These calculated values have been blurred a little, so none is exact

{"formula": "baddeleyite-type HfO₂", "case": "pair made of a tin-on-hafnium substitution and a strontium-on-hafnium substitution (SnHf–SrHf)", "xc": "approximate HSE06 hybrid DFT", "remark": "some electrons of Sn_Hf–Sr_Hf(-4) may be the host's own", "pair binding energy (energy cost of separating the pair) for (Sn_Hf–Sr_Hf)′′′′ from Sn_Hf′′ + Sr_Hf′′ [eV]": -0.12}